palladium silicide (10-10) [P-62m] on top of tungsten carbide (10-11) [P-6m2], fit 4 by ML-r2SCAN+rVV10 (remark: this method failed a lab check) → interface separation energy 3.81 J m⁻²
Mg3Nb6O11(01-12) [P-3m1] on top of ZrIr3(100) [Pm-3m] by ML-r2SCAN+rVV10 (remark: this method failed a lab check) → interface separation energy 3.35 J m⁻²
SrPd2(111) [Fd-3m] on top of Mo5Ge3(100) [I4/mcm] by ML-r2SCAN+rVV10 (remark: this method failed a lab check) → interface separation energy 2.44 J m⁻²
indium(101) [I4/mmm] on top of gadolinium scandate (001) [Pnma], fit 2 by ML-r2SCAN+rVV10 (remark: this method failed a lab check) → interface separation energy 0.83 J m⁻²
vanadium dihydride (110) [Fm-3m] on top of antimony selenide (100) [Pnma] by ML-r2SCAN+rVV10 (remark: this method failed a lab check) → interface separation energy 1.32 J m⁻²
Pm-3m RuAl(100) on R-3c Ti2O3(01-12), fit 2 by ML-r2SCAN+rVV10 (remark: this method failed a lab check) → interface separation energy 3.72 J m⁻²
SrAgP(10-12) [P6_3/mmc] on top of tungsten disulfide (0001) [P6_3/mmc] by ML-r2SCAN+rVV10 (remark: this method failed a lab check) → interface separation energy 0.57 J m⁻²
silver(100) [Fm-3m] on top of Ta2Ni(211) [I4/mcm], fit 2 by ML-r2SCAN+rVV10 (remark: this method failed a lab check) → interface separation energy 3.09 J m⁻²
Fm-3m KI(100) on C2/m MgV2O6(001) by ML-r2SCAN+rVV10 (remark: this method failed a lab check) → interface separation energy 0.31 J m⁻²
calcium oxide (100) [Fm-3m] on top of iron monoboride (210) [Pnma] by ML-r2SCAN+rVV10 (remark: this method failed a lab check) → interface separation energy 1.12 J m⁻²
I4/mcm Pt3Ge(101) on R-3m PtTe(0001) by ML-r2SCAN+rVV10 (remark: this method failed a lab check) → interface separation energy 1.37 J m⁻²
tantalum hemicarbide (0001) [P-3m1] on top of silver zinc tin sulfide (103) [I-42m] by ML-r2SCAN+rVV10 (remark: this method failed a lab check) → interface separation energy 3.53 J m⁻²